Predictions of a model fitted to DFT for possibly hypothetical materials (not calculations)

With ML-DFT (r2SCAN), we obtain for MgNi₅ [Pmm2] a sunlight absorbed by an opaque piece of 31 %.
Calculations on Zr6SnTe2 [P-62m] with ML-DFT (r2SCAN) yield a sunlight absorbed by an opaque piece of 43 %.
With ML-DFT (r2SCAN), we obtain for TiZr₃As₄ [P3m1] a sunlight absorbed by an opaque piece of 46 %.
With ML-DFT (r2SCAN), we obtain for La4CoAg2 [C2/m] a sunlight absorbed by an opaque piece of 39 %.
Calculations on Ba11Zn9Cd [I-43m] with ML-DFT (r2SCAN) yield a sunlight absorbed by an opaque piece of 38 %.
With ML-DFT (r2SCAN), we obtain for RhPd₄LaSb₂ [R3̄m] a sunlight absorbed by an opaque piece of 43 %.
Calculations on NiZr₂Sc [P4mm] with ML-DFT (r2SCAN) yield a sunlight absorbed by an opaque piece of 38 %.
With ML-DFT (r2SCAN), we obtain for SrLaY2Zn2Rh2 [P4mm] a sunlight absorbed by an opaque piece of 42 %.